- a-Si17.6Mg12.9W5.4O64.2: ML-r²SCAN with HSE06's shift (remark: a learned potential made the glass; this method failed a lab check) predicted Tauc bandgap Eg 4.76 eV
- a-Hf29.3Mg3.5La2.1O65.2: ML-r²SCAN+rVV10 (remark: a learned potential made the glass) formation energy E_f -3.69 eV atom⁻¹
- Ag2O7Te2(010) surface (C2/c): ML-r²SCAN+rVV10 IP 6.48 eV
- C21H21ClO3Sn (R3): ML-DFT (r2SCAN) high-frequency dielectric constant ε∞ (r2SCAN) 2.78
- Ga(010)/ML SnO junction: ML-r²SCAN+rVV10 with HSE06 band edges (remark: this method failed a lab check) Schottky barrier Φn 1.64 eV
- a-Y27.7Nb8.8O63.5: ML-r²SCAN+rVV10 (remark: a learned potential made the glass) formation energy E_f -3.63 eV atom⁻¹
- a-GeSeS (atomic ratio Ge:Se:S = 23:19:58): ML-r²SCAN+D3 (remark: a learned potential made the glass) energy of formation -0.15 eV atom⁻¹
- LiLa3Y3Co12Hg2 (I4/mmm): ML-DFT (r2SCAN) bulk modulus B 79 GPa
- RuO2 on a Si(111) substrate, with segregated Ca: ML-r²SCAN with HSE06 band edges (remark: this method failed a lab check) Schottky barrier Φn 0.41 eV
- I4/mcm CuAl2(101) on P42/mnm TaO2(110): ML-r²SCAN+rVV10 (remark: this method failed a lab check) ideal work of separation (W_sep) 1.45 J m-2
- C2PaSc(100) surface (I41/amd): ML-DFT (r2SCAN) energy of oxygen adsorption with the regularized-restored SCAN (r²SCAN) functional -1.60 eV
- Mg2CdC (P-3m1), (11-20) surface: an ML model of the study of adsorption in HSE06+D4 (starting from r²SCAN's structures) ΔE_H* (HSE06+D4) -0.49 eV